# Values estimated by a neural network for possibly hypothetical materials (not simulated directly)

When Ni (001) deposited on NiSi₂ (111) (fluorite structure) is calculated with ML-r2SCAN+rVV10 (remark: this method failed a lab check), the work of interfacial separation per unit area is 4.01 J m-2.
When Ga (010) deposited on GeO₂ (110) (rutile structure) is calculated with ML-r2SCAN+rVV10 (remark: this method failed a lab check), the work of interfacial separation per unit area is 1.31 J m-2.